Estimated by a model fitted to DFT

ML-estimated HSE06 gives Be on Ga's site next to P on Ga's site in hexagonal GaN a binding energy for all-neutral constituents of 3.44 eV.
surrogate HSE06 predicts that a complex of a sodium interstitial and a vanadium interstitial in silicon-I has a binding energy (positive if they attract) (Na_i(+1) + vanadium_i(0) + e⁻ → Na_i–vanadium_i(0)) of 0.57 eV.
ML-predicted HSE06 gives the Al_Hf-Mg_Zr complex in Hf0.5Zr0.5O2 in hafnia's polar orthorhombic form, with Hf and Zr in alternate (001) planes a binding energy with the Fermi level at the conduction band's bottom of -0.1 eV.
estimated HSE06 predicts that a single Na interstitial directly beside the La_Hf substitutional defect in monoclinic HfO2 has an energy lowering upon pairing, La_Hf(-1) + Na_i(-1) → La_Hf–Na_i(-2) of 0.12 eV.
ML-predicted HSE06 gives the C_N substitutional defect immediately neighbouring an extra K atom between lattice sites in beta-Si3N4 (P63/m) a binding energy of the neutral pair of 4.34 eV.
ML-estimated HSE06 gives Mg on the Ge sublattice in the first coordination shell of the P_O substitutional defect in rutile GeO2 a binding energy (positive if they attract) (Fermi level at mid-gap) of 1.47 eV.